an ML model of a learned potential predicts that a-Si0.71Al0.2La0.09Ox has a density of 2.66 g/cm³.
an ML model of a learned potential gives a-Si0.53Sc0.32Sr0.15Ox a density of 3.09 g/cm³.
an ML model of a learned potential gives amorphous Ti11Si7Se31Te51 a density of 4.78 g/cm³.
an ML model of a learned potential gives a-Si0.62Al0.38Ox a density of 2.37 g/cm³.